Predictions of a model fitted to DFT for possibly hypothetical materials (not simulated directly):

With ML-r2SCAN, we obtain for the tin chromium oxide SnCrO4 (Cmcm) a shear modulus μ of 60 GPa.
Calculations on the calcium lanthanum yttrium telluride CaLaY2Te4 (P4/mmm) with ML-r2SCAN yield a shear modulus μ of 28.2 GPa.